Machine-learning estimates, not calculations

Within surrogate r2SCAN+rVV10, F-43m GaAs (100) grown on P21/c Ca3WO6 (001) is found to have a work of separation per unit area of 1.49 J/m^2.